# Learned estimates of DFT results for real and hypothetical materials (not simulated directly)

ML-r2SCAN run on Ag5In4Sn in P-1, (201) surface finished: work function = 4.2 eV
ML-r2SCAN run on VCaO4 in #141 finished: formation energy = -2.7 eV/atom
ML-r2SCAN run on (001)-oriented Zn13K2S14 surface in #115 finished: surface energy = 0.4 J/m2
ML-r²SCAN+U and HSE06 run on FeInEr2S6 in #62 finished: static dielectric constant = 18